Machine-learning estimates, not calculations

Formula & Method & Remark & Interfacial work of separation [J/m^2] \\
\hline
titanium monoxide (201) on a platinum (100) substrate & estimated r²SCAN+rVV10 & - & 4.4 \\
niobium digermanide (0001) on a tin sesquisulfide (001) substrate & estimated r²SCAN+rVV10 & this method failed a lab check: work of separation & 1.2 \\
Ni2In3 (0001) on a SrCaGe (100) substrate & estimated r²SCAN+rVV10 & this method failed a lab check: work of separation & 1.5 \\
I41/a SrMoO4(101) on I-42m Cu2ZnGeSe4(101) & estimated r²SCAN+rVV10 & - & 0.6 \\
P21212 Pd7Se4(110) on P63/mmc Ta2GaC(0001) & estimated r²SCAN+rVV10 & - & 4.1 \\
Ta5Ge3 (110) on a SrP (10-10) substrate & estimated r²SCAN+rVV10 & this method failed a lab check: work of separation & 2.3 \\
beryllium oxide (11-20) on a Te2SO7 (010) substrate & estimated r²SCAN+rVV10 & - & 0.3 \\
chromia (0001) on a lithium hydroxide (001) substrate & estimated r²SCAN+rVV10 & - & 1 \\
dysprosium (10-10) on a NbIr (110) substrate & estimated r²SCAN+rVV10 & - & 3.6 \\
Cu2CdSiTe4 (110) on a cubic cadmium sulfide (110) substrate & estimated r²SCAN+rVV10 & - & 0.7 \\
Cmcm V2B3(010) on P63/mmc Os(10-11) & estimated r²SCAN+rVV10 & - & 5.8 \\
KTbS2 (0001) on a RbHoS2 (11-20) substrate & estimated r²SCAN+rVV10 & - & 0.4 \\
gold (110) on a ScPt3 (111) substrate & estimated r²SCAN+rVV10 & - & 2.8 \\
Imm2 Cu2GeTe3(010) on P63mc ZnS(10-10) [4H polytype] & estimated r²SCAN+rVV10 & this method failed a lab check: work of separation & 0.4 \\
SmRh (100) on a MgPd (110) substrate & estimated r²SCAN+rVV10 & - & 2.9 \\
zirconium (10-11) on a strontium hafnate (001) substrate & estimated r²SCAN+rVV10 & this method failed a lab check: work of separation & 2.2 \\